At the ML-r2SCAN+rVV10 level, PdSbF7 [P-1] (remark: without LO-TO splitting) shows an ω_max(Γ) of 687 cm⁻¹.
According to ML-r2SCAN+U+rVV10, orthorhombic ClH4CoPO4·H2O [Pnma] has an electron band mass of 48 m_0.
According to ML-DD-RSH-CAM, a Se-on-Tl antisite defect (Se_Tl) in monoclinic Tl2SeS2 [P21/c] (remark: further charges may be stable) has an acceptor ionization energy (0/1-) of 0.8 eV.
At the ML-DFT (r2SCAN) level, triclinic NaMgAsO4·2H2O [P-1] shows an estimated electronic band gap of 4.8 eV.
According to ML-DFT (r2SCAN), SiO2–Lu2O3–ZnO glass (80 mol% SiO2, 14.3 mol% Lu2O3, 5.7 mol% ZnO) (remark: a learned potential made the glass) has an εs of 6.5.
According to ML-r2SCAN+rVV10, P-3m1 SrMg2N2(0001) on P42/nmc ZrO2(101) (remark: this method failed a lab check) has an interface separation energy of 1.5 J m-2.
At the ML-r2SCAN+rVV10 level, amorphous La62Mg38 oxynitride with 42% N (remark: a learned potential made the glass) shows a Young modulus of 78 GPa.
According to ML-DFT (r2SCAN), ZrO2 with a Ru3Ni overlayer (remark: a learned potential made the glass) has a work of adhesion Wad for rigid separation of 2.1 J m-2.
According to ML-r2SCAN+rVV10 with HSE06 band edges, the Cs(110) [Im-3m]/YNiSb(100) [F-43m] interface (remark: this method failed a lab check) has an n-SBH of 0.1 eV.
At the ML-DFT (r2SCAN) level, orthorhombic BaMgZnS3 [Cmcm] shows an E_f of -1.7 eV per atom.
According to ML-DFT (r2SCAN), tetragonal Mg2Rh3PtBi4 [P-4m2] has a plasma frequency ωp of 3.8 eV.
According to ML-hybrid DFT (HSE06), an O self-interstitial (O_i) in triclinic Ba6TiZn2PtO12 [P-1] (remark: further charges may be stable) has an acceptor ionization energy (0/1-) of 1.5 eV.
According to ML-r2SCAN+rVV10, Gd3GaO6(110) [Cmc21] grown on LaSF(001) [P4/nmm] (remark: this method failed a lab check) has an interface separation energy of 0.9 J m-2.
According to ML-r2SCAN+rVV10, Lu0.8Al0.12Zr0.08O1.08N0.31 glass (remark: a learned potential made the glass) has a Young modulus of 124 GPa.
According to ML-DFT (r2SCAN), Ta3Sb on SiGe(110) has an areal energy density of the interface of 0.8 J m-2.
According to ML-r2SCAN with hybrid band edges, the interface between Ca2Ga2O5 and GaN (remark: a learned potential made the glass; this method failed a lab check) has a conduction band offset (CBO, Ca2Ga2O5 relative to GaN) of 0.9 eV.
At the ML-r2SCAN+rVV10 with HSE06 band edges level, a Zn self-interstitial (Zn_i) in triclinic Mg3Zn7Te5S5 [P-1] (in the growth that favours it most) (remark: further charges may be stable) shows a formation energy (EF = Eg/2) of 2.1 eV.
At the ML-HSE06 with spin-orbit coupling level, monoclinic Ba9SrGa4As2Pt3 [C2/m] shows an estimated electronic band gap of 0.0 eV.
At the ML-DFT (r2SCAN) level, amorphous Te78B22 oxynitride with 32% N (remark: a learned potential made the glass) shows an εs of 19.
According to ML-DD-RSH-CAM with spin-orbit coupling, cubic YPtP [F-43m] has an estimated electronic band gap of 0.4 eV.
According to ML-r2SCAN+rVV10 with HSE06 band edges, the C(0001) [P63/mmc]/MnO2(100) [P42/mnm] interface (remark: this method failed a lab check) has an n-SBH of 0.4 eV.
According to an ML model of a dielectric-dependent hybrid + SOC, the KNbO3/PbHf0.75Ti0.25O3 interface, pseudomorphic on KNbO3(001) (remark: this method failed a lab check) has a conduction band offset ΔEc (positive if lower in KNbO3) of 1.0 eV.
According to ML-r2SCAN with HSE06's shift, amorphous Ge51Sb24S25 (remark: a learned potential made the glass; this method failed a lab check) has an estimated Tauc bandgap Eg of 0.4 eV.
At the ML-DFT (r2SCAN) level, a dilute Ca solute in Sc [P63/mmc] shows an enthalpy of solution from the pure element of 0.9 eV.